{"compound": "Au", "space_group": "Fm-3m", "system": "dilute Ga solute", "method": "ML-r²SCAN", "heat of solution from its element [eV]": -0.2}
{"compound": "YScSe3", "space_group": "C2/m", "system": "Co on Sc's site, in the growth that favours it most", "method": "ML-r2SCAN+rVV10 with HSE06 band edges", "remark": "further charges may be stable", "formation energy with Fermi level in mid gap [eV]": 1.1}
{"compound": "tetragonal ErBi2O4Br", "space_group": "P4/mmm", "system": "point defect Sb_O", "method": "ML-HSE", "remark": "further charges may be stable; 4f levels left out", "transition level above valence band (0/-1) [eV]": 2.1}
{"compound": "tetragonal Ru5Rh4", "space_group": "I4/mmm", "method": "ML-r²SCAN", "phonon-limited resistivity at 300 K [μΩ cm]": 12}
{"compound": "In0.6875Al0.3125As0.5625Sb0.4375/InSb on In0.1875Al0.8125Sb(001)", "method": "ML-HSE06 + spin-orbit coupling", "remark": "this method failed a lab check", "electron barrier from the first layer into the second [eV]": 0.2}
{"compound": "tetragonal KPbCl3", "space_group": "I-4m2", "system": "(110) surface", "method": "ML-r2SCAN+rVV10", "surface energy [J/m2]": 0.2}
{"compound": "AgMg(110) on CaO(110) (rock salt structure)", "method": "ML-r2SCAN+rVV10 with HSE06 band edges", "electron barrier [eV]": 1.7}
{"compound": "tetragonal Mg2InTaN4", "space_group": "I-42m", "system": "(102) surface", "method": "ML-r2SCAN+rVV10", "surface energy [J/m2]": 2.1}
{"compound": "orthorhombic Sr3Fe2(SO3)6", "space_group": "Ibam", "method": "ML-r2SCAN+U and HSE06", "electronic permittivity": 2.9}
{"compound": "Sc2S", "space_group": "Cmcm", "method": "ML-r²SCAN", "bulk modulus [GPa]": 81}
{"compound": "rhombohedral Ge2SeCl2", "space_group": "R3m", "system": "(11-26) surface", "method": "ML-r²SCAN", "ionization energy [eV]": 5.6}
{"compound": "orthorhombic SrZnGeS4", "space_group": "Ama2", "method": "ML-r²SCAN", "static dielectric constant": 9}
{"compound": "Al2O3 covered by Ca3V", "method": "ML-r²SCAN", "remark": "a learned potential made the glass; this method failed a lab check", "effective work function [eV]": 3.3}
{"compound": "tetragonal Cu2BeZnO4", "space_group": "I-4", "method": "ML-r²SCAN", "electronic permittivity": 5.7}
{"compound": "glassy (HfO2)0.552(Al2O3)0.227(MgO)0.221", "method": "ML-r2SCAN with HSE06's shift", "remark": "a learned potential made the glass; this method failed a lab check", "estimated Tauc gap [eV]": 5.7}
{"compound": "Pb0.5Ca0.5TiO3–LaScO3 heterointerface on a (001) CaHfO3 substrate", "method": "an ML model of a dielectric-dependent hybrid + spin-orbit coupling", "remark": "this method failed a lab check", "electron barrier from the first layer into the second [eV]": 2.6}
{"compound": "amorphous Zr66Nb34 oxide", "method": "ML-r2SCAN+rVV10", "remark": "a learned potential made the glass", "formation energy [eV/atom]": -3.4}
{"compound": "rhombohedral aluminum sulfide", "space_group": "R-3c", "system": "point defect Mg_Al", "method": "ML-HSE", "remark": "further charges may be stable", "transition level above valence band (0/-1) [eV]": 0.2}
{"compound": "Ca4PtCu3", "space_group": "Pmm2", "method": "ML-r²SCAN", "estimated band gap [eV]": 0.0}
{"compound": "Fd-3m Ge(111) on P212121 BeO2H2(001)", "method": "ML-r2SCAN+rVV10 with HSE06 band edges", "valence offset (film less substrate) [eV]": 4.9}
{"compound": "orthorhombic FeO(NO3)", "space_group": "Pcca", "method": "ML-r2SCAN+D4", "bulk modulus [GPa]": 32}
{"compound": "orthorhombic LiY4SnAs2", "space_group": "Amm2", "method": "ML-r²SCAN", "formation energy [eV/atom]": -1.2}
{"compound": "TiO2(101) (rutile type) covered by Ce(001)", "method": "ML-r2SCAN+rVV10", "remark": "this method failed a lab check", "work of separation [J/m²]": 2.5}
{"compound": "fcc Cu(100) on C15 MgCu2(111)", "method": "ML-r2SCAN+rVV10", "remark": "this method failed a lab check", "work of separation [J/m²]": 3.3}
{"compound": "PbI2 monolayer/Nb(110)", "method": "ML-r2SCAN+rVV10 with HSE06 band edges", "remark": "this method failed a lab check", "electron barrier [eV]": 1.1}
{"compound": "NaLiY2F8", "space_group": "Pc", "method": "ML-r²SCAN", "static dielectric constant": 9}
{"compound": "LiYSeS", "space_group": "R3m", "system": "(11-20) surface", "method": "ML-r2SCAN+rVV10", "ionization energy [eV]": 5.4}
{"compound": "monolayer ZrS2 on Co(0001)", "method": "ML-r2SCAN+rVV10", "unrelaxed work of separation [J/m²]": 1.4}
{"compound": "monoclinic BaLa2Te4", "space_group": "P2/m", "method": "ML-r2SCAN+rVV10", "formation energy [eV/atom]": -1.9}
{"compound": "orthorhombic MgMnTi3O8", "space_group": "Pmn21", "system": "point defect H_i", "method": "ML-r2SCAN with HSE06 band edges", "remark": "further charges may be stable", "transition level above valence band (0/-1) [eV]": 3.2}
{"compound": "HfO2 covered by crystalline Tl3Ta, with 4.5 interfacial O atoms per nm²", "method": "ML-r²SCAN", "remark": "a learned potential made the glass", "unrelaxed work of separation [J/m²]": 2.3}
{"compound": "TiTaNb14", "space_group": "Cmmm", "method": "ML-r²SCAN", "plasma frequency [eV]": 6.4}